## Ba(AsF6)2 [P-4m2, no. 115]
ML-r²SCAN results
clamped-ion permittivity ε∞ computed with the r2SCAN functional: 1.92

## Ca2CrSiO7·3H2O [R3, no. 146]
ML-r²SCAN results
rigidity modulus: 29.0 GPa

## K2UCuP2O10 [C2, no. 5]
ML-r2SCAN+U results
electron band mass: 16.6 m₀

## BaMgAs2 [Fmm2, no. 42]
ML-r2SCAN+rVV10 results
estimated energy gap: 0.00 eV